{"compound": "tetragonal FeCu₄AgMo₅Ru", "space_group": "#123", "method": "ML-r2SCAN", "elastic constant (C44) [GPa]": 92.9}